Machine-learning estimates, not calculations

When orthorhombic CoGe₂ (110) deposited on cubic BP (110) is calculated with estimated r²SCAN+rVV10 (remark: this method failed a lab check: work of separation), the work of separation is 2.03 J/m².
When cubic RbBr (100) deposited on orthorhombic Si₂CN₄ (100) is calculated with estimated r²SCAN+rVV10, the work of separation is 0.4 J/m².
We ran estimated r²SCAN+rVV10 on hexagonal Zr₃Al₃C₅ (0001) deposited on inverse perovskite Ti₃AlN (110) and found that its work of separation is 3.32 J/m².
We ran estimated r²SCAN+rVV10 on cubic TiN (100) deposited on NaCl-type HgPo (100) and found that its work of separation is 1.35 J/m².
We ran estimated r²SCAN+rVV10 on Ir (111) bonded to Li₂SiO₃ (100) (remark: this method failed a lab check: a work of adhesion's change between two substrates) and found that its work of separation is 0.62 J/m².
When cubic Cu₃Au (110) deposited on cubic TiIr₃ (100) is calculated with estimated r²SCAN+rVV10, the work of separation is 4.35 J/m².
We ran estimated r²SCAN+rVV10 on orthorhombic FeAl₃Si₂ (100) deposited on B3 AlSb (100) (remark: this method failed a lab check: work of separation) and found that its work of separation is 1.41 J/m².
When Ce (111) bonded to Ga-terminated Ti₂GaC (0001) is calculated with estimated r²SCAN+rVV10 (remark: this method has passed no lab check, and failed one on pairs that react), the work of separation is 2.83 J/m².
When Pm-3m PdCu3(110) on P6/mmm BaAg5(0001) is calculated with estimated r²SCAN+rVV10, the work of separation is 2.5 J/m².
We ran estimated r²SCAN+rVV10 on orthorhombic PdGe (011) deposited on chalcopyrite MgGeP₂ (100) (remark: this method failed a lab check: work of separation) and found that its work of separation is 1.34 J/m².
We ran estimated r²SCAN+rVV10 on body-centered cubic Ta (100) deposited on orthorhombic Ag₂BaSnSe₄ (001) (remark: this method failed a lab check: work of separation) and found that its work of separation is 2.58 J/m².
We ran estimated r²SCAN+rVV10 on Fm-3m NbN(100) on P63mc CdS(11-20) (remark: this method failed a lab check: work of separation) and found that its work of separation is 0.92 J/m².